compound  space group  theory  remark  result
YGa2 (11-20) (P6/mmm) on top of Au (111) (Fm-3m)  -  ML-r2SCAN+rVV10  this method failed a lab check  work of separation 2.54 J/m²
amorphous Zn10Se73S17  -  ML-r2SCAN+rVV10  a learned potential made the glass  formation energy -0.03 eV/atom
Ba2NdNbO6  C2/m  ML-rev-vdW-DF2  4f levels left out  predicted band gap 3.11 eV
amorphous Hf93Zr7 oxynitride with 50% N  -  ML-r2SCAN+rVV10  a learned potential made the glass  density 9.82 g/cm³